# Properties predicted by machine learning for known or invented materials (not calculations)

ML-r2SCAN run on silver chromate (Ag₂CrO₄) (No. 15) (remark: without LO-TO splitting) finished: ω_max(Γ) = 870 cm^-1
ML-r2SCAN run on SrSc(LaO₃)₂ (No. 148) (remark: without LO-TO splitting) finished: ω_max(Γ) = 590 cm^-1
ML-r²SCAN+rVV10 run on MnIn₂Se₃S (No. 1) (remark: without LO-TO splitting) finished: ω_max(Γ) = 301 cm^-1
ML-r2SCAN run on K₇Th₆F₃₁ (No. 146) (remark: without LO-TO splitting) finished: ω_max(Γ) = 494 cm^-1